Machine-learning estimates, not calculations

According to ML-predicted hybrid DFT (HSE06), the phosphorus-fluorine pair (P_O–Fᵢ) in monoclinic HfO₂ [#14] has a pairing energy for P_O••••• + Fᵢ′ -> (P_O–Fᵢ)•••• (positive means attraction) of 2.72 eV.

At the ML-estimated hybrid DFT (HSE06) level, B on Ga's site next to interstitial O in β-Ga2O3 [C2/m] shows a pairing energy for B_Ga× + Oᵢ× -> (B_Ga–Oᵢ)× (positive means attraction) of 0.78 eV.

According to ML-estimated hybrid DFT (HSE06), the sulfur-potassium pair (S_C–Kᵢ) in 4H-SiC has a pairing energy for S_C• + Kᵢ• -> (S_C–Kᵢ)•• (positive means attraction) of -0.3 eV.

At the ML-predicted hybrid DFT (HSE06) level, Ba on Zr's site next to C on O's site in monoclinic ZrO2 [P21/c] shows a pairing energy for Ba_Zr′′ + C_O•••• -> (Ba_Zr–C_O)•• (positive means attraction) of 3.06 eV.

At the ML-estimated hybrid DFT (HSE06) level, interstitial K next to interstitial Mn in diamond-cubic Ge [Fd-3m] shows a pairing energy for neutral pair from neutral constituents (positive means attraction) of 0.33 eV.